Estimates, from a fitted model

Columns: ML-estimated Debye temperature [K]; ML-estimated total thermal conductivity [W/m·K]
Ti₀.₇₉₃Mn₀.₀₆₉Nb₀.₂₃₈Al₀.₉ is 496, 11
SmMgAsO (P4/nmm) is 359, 4.0